Estimated by a model fitted to DFT

Cmcm HfGe2(010) on Pnma GdGaO3(100) | estimated r2SCAN+rVV10 (remark: this method failed a lab check: work of separation) | ideal work of separation: 1.8 J m⁻²
P-3m1 Ta2C(0001) on P-3m1 Ti2O(01-11) | estimated r2SCAN+rVV10 | ideal work of separation: 4.31 J m⁻²
orthorhombic perovskite-type SrHfO₃ (001) covered by Fe (110) | estimated r2SCAN+rVV10 (remark: this method failed a lab check: a work of adhesion's change between two substrates) | ideal work of separation: 1.7 J m⁻²
Co₂MnSi (111) covered by LiPb (112̄0) | estimated r2SCAN+rVV10 | ideal work of separation: 2.39 J m⁻²
Cu₂GeTe₃ (010) covered by ZrTe (112̄0) | estimated r2SCAN+rVV10 | ideal work of separation: 1.01 J m⁻²
P4/mmm CuAu(101) on I4/mmm Sr4P2O(101) | estimated r2SCAN+rVV10 (remark: this method failed a lab check: work of separation) | ideal work of separation: 1.43 J m⁻²
Fm-3m LaTe(100) on Pm-3m TmAu(100) | estimated r2SCAN+rVV10 | ideal work of separation: 1.58 J m⁻²
N-terminated TaN (101̄2) (tungsten carbide type) covered by Ni (001) | estimated r2SCAN+rVV10 (remark: this method has passed no lab check, and failed one on pairs that react) | ideal work of separation: 3.1 J m⁻²